Surrogate-model predictions

## Nb3Au(110)/zinc-blende BN(110)
ML-predicted r²SCAN+rVV10 results
remark: this method failed a lab check: work of separation
interfacial work of separation: 3.27 J/m²